Compound, Symmetry, System, Method, Remark, Result
In0.125Ga0.875As0.625Sb0.375/AlAs0.3125Sb0.6875 on GaAs(001), -, -, ML-HSE06 + SOC, this method failed a lab check, electron barrier from the first layer into the second -0.04 eV
amorphous Ge53Sb3Te44, -, -, ML-r²SCAN with HSE06's shift, a learned potential made the glass; this method failed a lab check, predicted Tauc gap 0.33 eV
Mg4 N4 Os1, P-1, (0 1 -1) slab, ML-r²SCAN, -, surface energy 1.18 J/m2
GeTi4(PO4)6, Cc, -, ML-r²SCAN+U and HSE06, -, static dielectric constant 12.7